These calculated values have been blurred a little, so none is exact

m-HfO$_{2}$, Si–Ti complex (Si$_\text{Hf}$–Ti$_\text{Hf}$) by approximate HSE06 (remark: the host may rearrange around Si_Hf–Ti_Hf(+2)) => (2+/+) defect level above the top of the valence band 0.22 eV